# Learned estimates of DFT results for known or invented materials (not calculations)

We ran ML-HSE on a (0 1 1) slab of ZnCdIn4Se4S4 (P-1, no. 2) (from the bulk band edges) and found that its VBM depth below vacuum is 6.80 eV. We ran ML-r2SCAN+rVV10 with HSE06 band edges on tetragonal Zr3GeO8(001) covered by tetragonal K2PdCl4(001) and found that its valence band offset ΔEv (positive if lower in Zr3GeO8) is 2.94 eV. When monolayer BiOI on Sb(01-12) is calculated with ML-r2SCAN+rVV10 with HSE06 band edges (remark: this method failed a lab check), the Schottky barrier height for electrons is -0.31 eV. We ran ML-r²SCAN on Zn2Co3O8 (P4_332, no. 212) and found that its effective mass of electrons is 5.6 m₀. We ran ML-r²SCAN on a (1 0 0) slab of V6NiB6Au (Cmcm, no. 63) and found that its surface energy is 2.80 J m-2. We ran ML-r2SCAN+rVV10 with HSE06 band edges on the tetragonal Ni2B(110)/cubic ZnSe(110) interface (remark: this method failed a lab check) and found that its Schottky barrier height for electrons is 0.95 eV. When VNi10Rh17O37 (I-4, no. 82) is calculated with ML-r2SCAN+U, the bulk elastic modulus is 199 GPa. When Tm substituting for Ca in weberite Ca2Sb2O7 is calculated with ML-HSE (remark: further charges may be stable; 4f levels left out), the (0/+1) level relative to the valence band maximum is 3.80 eV. We ran ML-HSE06 with spin–orbit coupling on the In0.875Ga0.125As0.875P0.125–Hg0.6875Cd0.3125S0.8125Te0.1875 heterointerface, strained to CdTe (001) (remark: this method failed a lab check) and found that its valence band offset ΔEv (positive if lower in Hg0.6875Cd0.3125S0.8125Te0.1875) is 0.29 eV. When a BeTi gate on a-ZrO2 is calculated with ML-r²SCAN (remark: a learned potential made the glass), the unrelaxed Wad is 4.33 J m-2. When Al4SiCN4 (P2_1, no. 4) is calculated with ML-r²SCAN, the mh is 1.67 m₀. When Y4Sc12Se3SO20 (P4/nbm, no. 125) (temp. 300 K) is calculated with ML-r2SCAN+rVV10, the lattice thermal conductivity κl in the absence of isotopic disorder is 6.2 W/(m K).